ML estimates (not first-principles results).

rhombohedral ScLiS2 (R-3m) was studied in ML-r2SCAN, where its ionic part of the relative permittivity equals 13.1. Within ML-r2SCAN, monoclinic HgCu2GeTeS3 (Cm) is found to have a vibrational energy at 0 K of 31.4 meV per atom.